These calculated values have been blurred a little, so none is exact

approximate HSE06 gives Al replacing an Y atom in cubic Y2O3 a +2/+1 transition level relative to the CBM (downward) of 4.47 eV. approximate HSE06 gives the 1NN complex of a vacancy left by a missing O atom with Na at a site normally held by Mg in rock-salt MgO a binding energy with pair and constituents neutral of 4.26 eV. approximate HSE06 predicts that the Sn_Hf-Zr_Hf pair in monoclinic HfO2 has a ε(0/-2) measured down from the conduction band edge of 1.15 eV. approximate HSE06 gives C on the Si site paired with a F atom at an interstitial site in zinc-blende SiGe in F-43m (an ordered alloy) (remark: C_Si–F_i(+1) can rearrange into a lower defect; C_Si(0) can rearrange into a lower defect; F_i(+1) can rearrange into a lower defect; F_i can rearrange into a lower defect) a complex binding energy with E_F at the valence band's top of 0.29 eV. approximate r2SCAN gives Cl on O moving with a neighbouring V_O in the +3 charge state in rhombohedral LiTaO3 (remark: The guest and the vacancy have formal charges of one sign, so they may repel, and be kept together only by the definition) a migration barrier (within the (0 0 1) plane) of 1.07 eV. approximate HSE06 gives substitutional Zn on the Al site and one Hf atom in place of a host Al atom side by side in wurtzite AlN a ε(0/-1) above the valence band maximum of 5.15 eV. approximate HSE06 gives the nearest-neighbour pair of substitutional Be on the B site and the H_i defect in zinc-blende BAs a pair binding energy (Be_B(-1) + H_i(-1) → Be_B–H_i(-2)) of -0.52 eV. approximate r2SCAN gives mobile interstitial Ni with charge 0 in SiC (3C) a migration barrier (in all three dimensions) of 2.52 eV. approximate HSE06 predicts that a nearest-neighbor pair of a Si atom occupying a Ge site and substitutional N on the O sublattice in α-quartz GeO2 in P3121 has a 0/-1 level relative to the VBM of 4.11 eV. approximate HSE06 predicts that the V_O-V_O pair in rhombohedral LaAlO3 has a binding energy, neutral complex from neutral partners of 0.33 eV. approximate HSE06 gives hafnium on the gallium site beside substitutional fluorine on the oxygen sublattice in β-Ga2O3 (remark: F_O–Hf_Ga(0) has rearranged away from the named sites; at or just beyond a band edge in HSE06) a transition level for +2/0 relative to the VBM of 4.24 eV. approximate HSE06 gives a complex of a missing Se atom and a H_i interstitial in zinc-blende ZnSe a binding energy for v_Se(0) + H_i(+1) → v_Se–H_i(+1) of 2.47 eV. approximate HSE06 gives the N monovacancy and Ge occupying one Si site on neighbouring sites in β-Si3N4 a binding energy of the pair in charge state +1 of 1.52 eV. approximate r2SCAN gives interstitially diffusing Ar in the 0 charge state in C (diamond-cubic) (remark: At the highest saddle the closed shell isn't the lowest electronic state) a migration barrier (in all three dimensions) of 2.83 eV. approximate HSE06 predicts that a nearest-neighbor pair of a vacant W site and substitutional C on the S sublattice in 2H-WS2 in P63/mmc has a binding energy (positive if they attract) (C_S(-1) + v_W(-1) → C_S–v_W(-2)) of 0.4 eV. approximate HSE06 gives N at a site normally held by B with an extra H atom between lattice sites as its nearest neighbour in h-BN (remark: some electrons of N_B–H_i(-3) may be the host's own; N_B–H_i(-3) may not be converged) a (-2/-3) level measured from the valence band maximum of 4.81 eV.